Neural-network predictions for possibly hypothetical materials.

When a (10-12)-oriented surface of Zn3Ag3Sn (P63/m) is calculated with ML-r2SCAN+rVV10, the E_vac − EF is 4.39 eV.
We ran ML-r2SCAN+rVV10 on P6322 Ni3N(10-11) on P4/nmm WO3(001) (remark: this method failed a lab check) and found that its work of separation (WoS) is 1.43 J/m2.
When Te80S11As9 glass is calculated with ML-r2SCAN+rVV10 (remark: a learned potential made the glass), the formation energy is 0.12 eV per atom.
When SiO2-Ga2O3 glass (molar ratio 88.9:11.1) is calculated with ML-r2SCAN (remark: a learned potential made the glass), the static dielectric constant ε0 is 4.58.
We ran ML-r2SCAN on Al10Sn2As2C5 (P-6m2) and found that its predicted energy gap is 0.00 eV.
When SiO2–TiO2–Nb2O5 glass (55.8 mol% SiO2, 38.9 mol% TiO2, 5.3 mol% Nb2O5) is calculated with ML-r2SCAN+rVV10 (remark: a learned potential made the glass), the Young's modulus is 68 GPa.
When a (11-22)-oriented surface of C14 CaMg2 is calculated with ML-r2SCAN+rVV10, the E_surf is 0.82 J/m2.
When Na2V4O9 (I-42d) is calculated with ML-r2SCAN, the predicted energy gap is 1.21 eV.
We ran ML-r2SCAN+rVV10 with HSE06 band edges on the rock-salt NaH (100)/tetragonal HfO2 (100) heterojunction and found that its valence band discontinuity ΔEv (positive if higher in NaH) is 0.83 eV.
We ran ML-r2SCAN on a (1 1 1)-oriented surface of Ru3Sn7 (Im-3m) and found that its E_vac − EF is 4.32 eV.
We ran ML-r2SCAN on VCoRhPt (Pmmm) and found that its plasma frequency ωp is 4.25 eV.
We ran ML-r2SCAN+rVV10 on α2-Ti3Al (0001) on cubic V3Sb (100) (remark: this method failed a lab check) and found that its work of separation (WoS) is 4.07 J/m2.
When the Cd (10-10)–monolayer ZrNCl interface is calculated with ML-r2SCAN+rVV10 with HSE06 band edges (remark: this method failed a lab check), the n-type barrier height is 0.16 eV.
We ran ML-r2SCAN on a PdZn gate electrode on HfO2 (remark: a learned potential made the glass) and found that its unrelaxed work of separation is 1.10 J/m2.
We ran ML-r2SCAN on a pair of Zn_O and O_Zn antisite defects in ZnGeO2 (R3m) (charge: 0) and found that its close anti-site pair energy is 5.89 eV.
We ran ML-r2SCAN on a (0 1 0)-oriented surface of Zn2CaO3 (Cc) (from the bulk band edges) and found that its ionization potential (IP) is 5.04 eV.